# ML estimates for possibly hypothetical materials (not calculations)

## amorphous aluminum hafnium strontium oxide (Hf/(Al+Hf+Sr) = 0.23, Sr/(Al+Hf+Sr) = 0.1)
ML-r2SCAN+rVV10 results
remark: a learned potential made the glass
E_form: -3.4 eV atom⁻¹

## a-Se-As-Ge (15 at.% As and 4 at.% Ge, balance Se)
ML-r2SCAN+rVV10 results
remark: a learned potential made the glass
E_form: 0.0 eV atom⁻¹

## amorphous hafnium yttrium aluminum oxide (Y/(Hf+Y+Al) = 0.31, Al/(Hf+Y+Al) = 0.13)
ML-r2SCAN+rVV10 results
remark: a learned potential made the glass
E_form: -3.7 eV atom⁻¹

## amorphous Ge54Ga46 oxide
ML-r2SCAN+rVV10 results
remark: a learned potential made the glass
E_form: -1.8 eV atom⁻¹

## amorphous tantalum lanthanum oxide (La/(Ta+La) = 0.34)
ML-r2SCAN+rVV10 results
remark: a learned potential made the glass
E_form: -3.3 eV atom⁻¹

## a-SiC0.089N0.177 (ρ = 2.445 g/cm³)
ML-r2SCAN+rVV10 results
remark: a learned potential made the glass
E_form: 0.0 eV atom⁻¹

## amorphous tin aluminum indium oxide (Al/(Sn+Al+In) = 0.16, In/(Sn+Al+In) = 0.13)
ML-r2SCAN+rVV10 results
remark: a learned potential made the glass
E_form: -1.9 eV atom⁻¹

## a-SiYScON (20.7 at.% Si, 14.8 at.% Y, 3.5 at.% Sc, 45.1 at.% O and 15.9 at.% N)
ML-r2SCAN+rVV10 results
remark: a learned potential made the glass
E_form: -2.9 eV atom⁻¹

## amorphous Si75Al16Sr9 oxide
ML-r2SCAN+rVV10 results
remark: a learned potential made the glass
E_form: -3.1 eV atom⁻¹

## Fe-B-Hf amorphous alloy (20 at.% B and 14 at.% Hf, balance Fe)
ML-DFT (r2SCAN) results
remark: a learned potential made the glass
E_form: 0.0 eV atom⁻¹

## amorphous La91Si9 oxynitride with 50% N
ML-r2SCAN+rVV10 results
remark: a learned potential made the glass
E_form: -2.5 eV atom⁻¹

## amorphous aluminum titanium lanthanum niobium oxide (Ti/(Al+Ti+La+Nb) = 0.33, La/(Al+Ti+La+Nb) = 0.21, Nb/(Al+Ti+La+Nb) = 0.07)
ML-r2SCAN+rVV10 results
remark: a learned potential made the glass
E_form: -3.4 eV atom⁻¹

## amorphous indium hafnium oxide (Hf/(In+Hf) = 0.31)
ML-r2SCAN+rVV10 results
remark: a learned potential made the glass
E_form: -2.4 eV atom⁻¹

## a-S-Se-Sb (23 at.% Se and 6 at.% Sb, balance S)
ML-r2SCAN+rVV10 results
remark: a learned potential made the glass
E_form: 0.1 eV atom⁻¹

## amorphous Ga27P13As8W52
ML-r2SCAN+rVV10 results
remark: a learned potential made the glass
E_form: 0.2 eV atom⁻¹

## amorphous Al74Ba26 oxide
ML-r2SCAN+rVV10 results
remark: a learned potential made the glass
E_form: -3.3 eV atom⁻¹

## amorphous Ag26Te74
ML-r2SCAN+rVV10 results
remark: a learned potential made the glass
E_form: 0.1 eV atom⁻¹

## amorphous Al51Si25Sc24 oxynitride with 19% N
ML-r2SCAN+rVV10 results
remark: a learned potential made the glass
E_form: -2.9 eV atom⁻¹

## amorphous bismuth niobium tantalum titanium oxide (Bi0.79Nb0.09Ta0.08Ti0.04O1.69)
ML-r2SCAN+rVV10 results
remark: a learned potential made the glass
E_form: -1.8 eV atom⁻¹

## amorphous silicon aluminum yttrium scandium oxide (Si0.77Al0.09Y0.08Sc0.06O1.885)
ML-r2SCAN+rVV10 results
remark: a learned potential made the glass
E_form: -3.1 eV atom⁻¹

## amorphous Si12Ge9Te79
ML-r2SCAN+rVV10 results
remark: a learned potential made the glass
E_form: 0.1 eV atom⁻¹

## a-SiCaBON (28 at.% Si, 8.2 at.% Ca, 4.9 at.% B, 32.9 at.% O and 25.9 at.% N)
ML-r2SCAN+rVV10 results
remark: a learned potential made the glass
E_form: -2.1 eV atom⁻¹

## amorphous Co58B27Al12Y3
ML-DFT (r2SCAN) results
remark: a learned potential made the glass
E_form: -0.1 eV atom⁻¹

## amorphous zinc indium silicon oxide (Zn0.81In0.12Si0.07O1.13)
ML-r2SCAN+rVV10 results
remark: a learned potential made the glass
E_form: -1.7 eV atom⁻¹

## a-Sb-Si-Se (33 at.% Si and 21 at.% Se, balance Sb)
ML-r2SCAN+rVV10 results
remark: a learned potential made the glass
E_form: 0.0 eV atom⁻¹

## amorphous Ti86Hf10La4 oxide
ML-r2SCAN+rVV10 results
remark: a learned potential made the glass
E_form: -3.4 eV atom⁻¹

## a-S-Te-As (29 at.% Te and 9 at.% As, balance S)
ML-r2SCAN+rVV10 results
remark: a learned potential made the glass
E_form: 0.1 eV atom⁻¹

## amorphous Sn45Zn37W18 oxide
ML-r2SCAN+rVV10 results
remark: a learned potential made the glass
E_form: -1.8 eV atom⁻¹

## a-Si-Ge (9 at.% Ge, balance Si)
ML-r2SCAN+rVV10 results
remark: a learned potential made the glass
E_form: 0.2 eV atom⁻¹

## amorphous La71B29 oxide
ML-r2SCAN+rVV10 results
remark: a learned potential made the glass
E_form: -3.5 eV atom⁻¹

## a-Mg-Si-B (35 at.% Si and 21 at.% B, balance Mg)
ML-DFT (r2SCAN) results
remark: a learned potential made the glass
E_form: 0.1 eV atom⁻¹

## a-SiBaON (29.1 at.% Si, 13.1 at.% Ba, 31.3 at.% O and 26.6 at.% N)
ML-r2SCAN+rVV10 results
remark: a learned potential made the glass
E_form: -2.2 eV atom⁻¹